Surrogate-model predictions

monoclinic HfO2 (P21/c), As on O's site next to Sr on Hf's site | ML-HSE06 | association energy (positive means attraction) for (As(O)-Sr(Hf))³⁻ from As(O)⁻ + Sr(Hf)²⁻ -0.32 eV
4H-SiC (P63mc), Ge atom occupying a C lattice site adjacent to a vanadium atom occupying a Si lattice site | ML-estimated HSE06 | association energy (positive means attraction) for (Ge(C)-vanadium(Si))²⁺ from Ge(C)⁺ + vanadium(Si)⁺ 0.58 eV